Output of a DFT surrogate for known or invented materials (not first-principles results):

Calculations on crystalline WZr on amorphous ZrO2 with ML-DFT (r2SCAN) (remark: a learned potential made the glass) yield an unrelaxed work of separation of 4.07 J/m2. Calculations on the amorphous ZrO₂/crystalline Ru₃Ir interface with ML-DFT (r2SCAN) (remark: a learned potential made the glass) yield an unrelaxed work of separation of 1.62 J/m2. Calculations on the amorphous ZrO₂/Mg₃Si interface with ML-DFT (r2SCAN) (remark: a learned potential made the glass) yield an unrelaxed work of separation of 2.20 J/m2. Calculations on the amorphous HfO₂/AlPb interface, with 7 interfacial O atoms per nm² with ML-DFT (r2SCAN) (remark: a learned potential made the glass) yield an unrelaxed work of separation of 3.34 J/m2. Calculations on the amorphous Al₂O₃/Bi₃Tl interface, with 7 interfacial O atoms per nm² with ML-DFT (r2SCAN) (remark: a learned potential made the glass) yield an unrelaxed work of separation of 2.21 J/m2. Calculations on the amorphous HfO₂/Tc interface, with 2 interfacial O atoms per nm² with ML-DFT (r2SCAN) (remark: a learned potential made the glass) yield an unrelaxed work of separation of 2.65 J/m2. With ML-DFT (r2SCAN), we obtain for the amorphous SiO₂/crystalline MoScN₂ interface (remark: a learned potential made the glass) an unrelaxed work of separation of 1.02 J/m2. With ML-DFT (r2SCAN), we obtain for the amorphous ZrO₂/V₃Ir interface (remark: a learned potential made the glass) an unrelaxed work of separation of 3.48 J/m2. With ML-DFT (r2SCAN), we obtain for the amorphous HfSiO₄/crystalline Ni₃W interface (remark: a learned potential made the glass) an unrelaxed work of separation of 1.47 J/m2. With ML-DFT (r2SCAN), we obtain for Bi3Hf on amorphous SiO2 (remark: a learned potential made the glass) an unrelaxed work of separation of 0.08 J/m2. Calculations on the amorphous HfO₂/Tl₃W interface with ML-DFT (r2SCAN) (remark: a learned potential made the glass) yield an unrelaxed work of separation of 0.44 J/m2. With ML-DFT (r2SCAN), we obtain for the amorphous HfSiO₄/ScZr interface, with 4.5 interfacial O atoms per nm² (remark: a learned potential made the glass) an unrelaxed work of separation of 2.67 J/m2. Calculations on WAg on amorphous HfO2 with ML-DFT (r2SCAN) (remark: a learned potential made the glass) yield an unrelaxed work of separation of 0.85 J/m2. Calculations on the amorphous HfO₂/CrHf interface with ML-DFT (r2SCAN) (remark: a learned potential made the glass) yield an unrelaxed work of separation of 3.68 J/m2. With ML-DFT (r2SCAN), we obtain for the amorphous SiO₂/Pt₃Cu interface (remark: a learned potential made the glass) an unrelaxed work of separation of 0.54 J/m2. With ML-DFT (r2SCAN), we obtain for the amorphous Al₂O₃/crystalline Pd₃Zr interface (remark: a learned potential made the glass) an unrelaxed work of separation of 2.59 J/m2. Calculations on the amorphous ZrO₂/AgTi interface with ML-DFT (r2SCAN) (remark: a learned potential made the glass) yield an unrelaxed work of separation of 2.54 J/m2. Calculations on crystalline HfMg on amorphous Al2O3 with 7 O/nm² between them with ML-DFT (r2SCAN) (remark: a learned potential made the glass) yield an unrelaxed work of separation of 2.57 J/m2. Calculations on the amorphous ZrO₂/crystalline MoTaN₂ interface, with 7 interfacial O atoms per nm² with ML-DFT (r2SCAN) (remark: a learned potential made the glass) yield an unrelaxed work of separation of 4.22 J/m2. With ML-DFT (r2SCAN), we obtain for the amorphous ZrO₂/Zr₃Nb interface, with 7 interfacial O atoms per nm² (remark: a learned potential made the glass) an unrelaxed work of separation of 3.25 J/m2. Calculations on the amorphous HfO₂/crystalline RuNb interface, with 4.5 interfacial O atoms per nm² with ML-DFT (r2SCAN) (remark: a learned potential made the glass) yield an unrelaxed work of separation of 3.21 J/m2. With ML-DFT (r2SCAN), we obtain for the amorphous Al₂O₃/crystalline Tc₃Al interface, with 4.5 interfacial O atoms per nm² (remark: a learned potential made the glass) an unrelaxed work of separation of 1.95 J/m2. With ML-DFT (r2SCAN), we obtain for the amorphous ZrO₂/CoAu interface (remark: a learned potential made the glass) an unrelaxed work of separation of 0.76 J/m2. With ML-DFT (r2SCAN), we obtain for crystalline Lu3Mg on amorphous HfO2 (remark: a learned potential made the glass) an unrelaxed work of separation of 4.16 J/m2. Calculations on the amorphous ZrO₂/Fe₃Y interface, with 2 interfacial O atoms per nm² with ML-DFT (r2SCAN) (remark: a learned potential made the glass) yield an unrelaxed work of separation of 3.66 J/m2. Calculations on the amorphous ZrO₂/crystalline Ti₃PtC₄ interface with ML-DFT (r2SCAN) (remark: a learned potential made the glass) yield an unrelaxed work of separation of 1.83 J/m2. Calculations on the amorphous HfSiO₄/crystalline PtW interface with ML-DFT (r2SCAN) (remark: a learned potential made the glass) yield an unrelaxed work of separation of 1.67 J/m2. With ML-DFT (r2SCAN), we obtain for ReRh on amorphous Al2O3 (remark: a learned potential made the glass) an unrelaxed work of separation of 1.52 J/m2. With ML-DFT (r2SCAN), we obtain for the amorphous SiO₂/CrHf interface (remark: a learned potential made the glass) an unrelaxed work of separation of 2.72 J/m2. Calculations on the amorphous ZrO₂/crystalline HfSbN₂ interface, with 7 interfacial O atoms per nm² with ML-DFT (r2SCAN) (remark: a learned potential made the glass) yield an unrelaxed work of separation of 4.06 J/m2. Calculations on the amorphous HfSiO₄/Ir₃Si interface with ML-DFT (r2SCAN) (remark: a learned potential made the glass) yield an unrelaxed work of separation of 0.95 J/m2. With ML-DFT (r2SCAN), we obtain for the amorphous SiO₂/crystalline W₃Ru interface (remark: a learned potential made the glass) an unrelaxed work of separation of 1.66 J/m2.